# Output of a DFT surrogate (not simulated directly)

Calculations on a (001)-oriented VSi₁₇Mo₇PtW₃₀ surface (P2₁/m) with ML-r²SCAN yield an adsorption energy of H by r2SCAN of -0.67 eV.
Calculations on SrHf0.75Ti0.25O3/La0.5Y0.5LuO3 on SrTiO3(001) with an ML model of a dielectric-dependent hybrid+SOC (remark: this method failed a lab check) yield an electron barrier from the first layer into the second of 2.39 eV.
Calculations on KTiF₄ (potassium titanium fluoride) (Pnma) with ML-r2SCAN+U yield a shear modulus of 20.5 GPa.
With ML-r2SCAN+rVV10, we obtain for the cubic GeTe (100)/Cu₃Au (100) interface (remark: this method failed a lab check) a work of separation of 1.89 J/m².
Calculations on a vacancy on the nitrogen sublattice (VN) in GeNTe (P2₁) with ML-DD-RSH-CAM (remark: further charges may be stable) yield a transition level above valence band (+1/0) of 0.25 eV.
Calculations on the junction between NaTaO₃ and LaAlₓSc₁₋ₓO₃ (x = 0.5), pseudomorphic on LaAl₀.₅Sc₀.₅O₃(001) with an ML model of a dielectric-dependent hybrid+SOC (remark: this method failed a lab check) yield a hole barrier from the first layer into the second of -0.14 eV.
With ML-r²SCAN, we obtain for Sc₄AsSSe₂ (P2/m) a plasma frequency of 4.01 eV.
Calculations on the Zr–Bi antisite pair in Zr₄Bi₂Sb (zirconium bismuth antimonide) (I4̄2d) (charge: 0) with ML-r²SCAN yield an energy to exchange two nearby atoms of 2.29 eV.
With ML-r2SCAN+rVV10 with HSE06 band edges, we obtain for Ni (001) in contact with Sr₂TiO₄ (001) (K2NiF4 structure) an electron barrier of 0.56 eV.
With ML-r²SCAN, we obtain for a-Al₀.₆₁Si₀.₂₂Sr₀.₁Nb₀.₀₇O₁.₆₃ (remark: a learned potential made the glass) a static dielectric constant of 8.2.
With ML-r²SCAN, we obtain for K in Ti at 600 K a free energy of segregation to grain boundaries of -0.52 eV.
With ML-r2SCAN+rVV10, we obtain for a-HfAlOxNy (Hf:Al = 88:12, O:N = 86:14) (remark: a learned potential made the glass) a formation energy of -3.38 eV/atom.